Throughout this document, values are a machine-learned model's estimates of what the named functional would produce, not calculations or measurements. Some random noise has been added.

In ML-HSE06, the neutral binding energy (referenced to the two isolated neutral defects, positive if pairing is favoured) associated with a complex of the Co_i defect and substitutional Y at nearest-neighbour separation in Si (Fd-3m) is 2.0 eV.
In the case of a vacancy whose nearest neighbours include two Sn and two In in silicon, the total binding energy (energy released on assembling the neutral cluster from isolated neutral defects) from ML-HSE06 is about 5.30 eV.
The ML-HSE06 prediction for the pair dissociation energy (energy needed to split the neutral pair into isolated neutral defects) of SiGe containing the Ru_Ge substitutional defect and Cr at a site normally held by Ge as nearest neighbours is 0.07 eV.
What does ML-HSE06 give for the neutral-interstitial binding energy of a vacant site bordered by four Ge in substitutional positions in Si after capturing an extra vanadium atom between lattice sites? 3.0 eV.
Note that the ML-HSE06 trap binding energy (last interstitial only, all species neutral, positive if trapped) for interstitial Ag attached to the Ga2V complex in germanium is 3.4 eV.
Property: total vacancy-dopant binding energy; system: a vacancy decorated with two As and two N on adjacent substitutional sites in Ge (remark: all defects neutral); ML-HSE06 value: about 6.81 eV.
Next is a complex of W occupying one Si site and Mo at an interstitial site at nearest-neighbour separation in Si, where ML-HSE06 puts the neutral complex binding energy at 2.2 eV.
Note that the ML-HSE06 binding energy for a single O interstitial and O on the Si sublattice on neighbouring sites in SiGe (remark: all defects neutral) is 1.47 eV.
Going by ML-HSE06, the defect-defect binding energy for S substituting for Si paired with an extra Fe atom between lattice sites at nearest-neighbour distance in SiGe, ordered as zinc blende (the real alloy is random) (remark: all defects neutral) should be about 1.03 eV.
For a system consisting of a defect pair in SiGe, ordered as zinc blende (the real alloy is random) with an empty Ge lattice site next to one S atom in place of a host Ge atom, the ML-HSE06 neutral complex binding energy is 2.9 eV.
As for the vacancy-centred PC3V cluster in germanium, the overall cluster binding energy (all species neutral, positive when more stable than the fully separated parts) with ML-HSE06 comes out at 2.07 eV.
Applied to SiGe, ordered as zinc blende (the real alloy is random) with a single Cu atom replacing Ge sitting right next to an interstitial Mn atom, ML-HSE06 gives the pair dissociation energy (energy needed to split the neutral pair into isolated neutral defects) as 1.9 eV.
In the case of a dopant-vacancy complex of composition Mg2Zn2V in silicon, the total neutral-cluster binding energy from ML-HSE06 is 6.6 eV.
ML-HSE06 puts the attachment energy (one extra neutral interstitial joining a neutral cluster, positive if bound) for an interstitial Cu atom added to a vacancy whose nearest neighbours include one Be in Ge (Fd-3m) at 3.22 eV.
In ML-HSE06, the binding energy (separated minus paired, all defects neutral) associated with the first-neighbour pair formed by Sb occupying one Ge site and Bi substituting for Si in SiGe (F-43m) is 0.17 eV.
For a system consisting of a defect pair in SiGe, ordered as zinc blende (the real alloy is random) with a single Cr interstitial next to Be on the Ge sublattice, the ML-HSE06 pair binding energy (neutral charge states, negative if unbound) is 1.9 eV.
The predicted pair binding energy (energy of the isolated neutral defects minus that of the neutral pair) for Bi on the Ge sublattice as a nearest neighbour of the Na_i defect in SiGe, ordered as zinc blende (the real alloy is random), using ML-HSE06, is 0.15 eV.
The table lists the ML-HSE06 defect-pair binding energy for one Co atom in an interstitial position paired with Be substituting for Si at nearest-neighbour distance in SiGe, ordered as zinc blende (the real alloy is random) (remark: all defects neutral) as about 1.71 eV.
